ML-HSE06 hybrid DFT predicts that Sr2ZrTiN4 in P4mm has a high-frequency dielectric constant ε$_{∞}$ of 6.27.
ML-r2SCAN meta-GGA predicts that DyMg2Rh3 in I4/mmm has an intrinsic resistivity at 300 K of 8.0 μΩ-cm.
ML-r2SCAN meta-GGA gives alumina covered by crystalline Ir$_{3}$Ru, interfacial oxygen 4.5 nm⁻² (remark: a learned potential made the glass; this method failed a lab check) a metal gate effective work function of 5.95 eV.
ML-r2SCAN with HSE06's shift gives amorphous Nb51Co34Zr15 oxide (remark: a learned potential made the glass; this method failed a lab check) a predicted optical band gap (Tauc) of 4.11 eV.
ML-r2SCAN+rVV10 predicts that the barium orthotitanate (10$\bar{1}$)/lanthanum zirconate (110) interface (remark: this method failed a lab check) has a work of separation of 1.12 J m⁻².
ML-HSE06 hybrid DFT predicts that tetragonal Li$_{4}$Co$_{3}$Si$_{3}$O$_{12}$I in P422 has a predicted band gap of 3.09 eV.
ML-r2SCAN meta-GGA gives orthorhombic Ca$_{12}$Nb$_{4}$In$_{4}$Ge$_{3}$C$_{2}$Se in Amm2 an unscreened plasma frequency of 1.77 eV.
ML-r2SCAN meta-GGA predicts that SnO$_{2}$–MgO–ZnO glass (70 mol% SnO$_{2}$, 24 mol% MgO, 6 mol% ZnO) (remark: a learned potential made the glass) has an ε$_{s}$ of 13.9.
ML-r2SCAN meta-GGA gives the (010) surface of triclinic CrSnPd$_{4}$Au$_{9}$ in P1 a surface energy per unit area of 1.06 J m⁻².
ML-r2SCAN+rVV10 gives SiO$_{2}$–Nb$_{2}$O$_{5}$–La$_{2}$O$_{3}$–B$_{2}$O$_{3}$ glass (58.2 mol% SiO$_{2}$, 21.3 mol% Nb$_{2}$O$_{5}$, 15.6 mol% La$_{2}$O$_{3}$, 5 mol% B$_{2}$O$_{3}$) (remark: a learned potential made the glass) a formation energy per atom of -3.09 eV/atom.
ML-r2SCAN+rVV10 predicts that monoclinic Zr$_{3}$O$_{7}$ in C2/m has an electron effective mass of 1.40 m_0.
ML-r2SCAN meta-GGA predicts that non-crystalline Zr$_{42}$Y$_{40}$Ti$_{18}$ (remark: a learned potential made the glass) has a formation energy per atom of 0.20 eV/atom.
ML-r2SCAN, from the Fermi surface predicts that rhombohedral La$_{3}$Pd$_{7}$B$_{2}$ in R$\bar{3}$m has a mean free-carrier plasma frequency ω$_{pl}$ of 3.15 eV.
ML-HSE06 hybrid DFT gives triclinic Er$_{2}$MgS$_{4}$ in P$\bar{1}$ a high-frequency dielectric constant ε$_{∞}$ of 5.27.
ML-r2SCAN+U gives the (001) surface of triclinic Ni$_{3}$Mo$_{4}$O$_{15}$ in P$\bar{1}$ a surface energy per unit area of 0.41 J m⁻².
ML-r2SCAN meta-GGA predicts that hexagonal La$_{2}$AmAgO in P6$_{3}$/mcm has a formation energy of -1.29 eV/atom.